| compound | space group | theory | ordinary index no at 589 nm (E ⊥ c) |
|---|---|---|---|
| Li3Ni3TaO7 | R3 | ML-r2SCAN+U shifted to the HSE06 gap | 2.1 |
| BaDy2Bi2O7 | I4/mmm | ML-r2SCAN shifted to the HSE06 gap | 2.5 |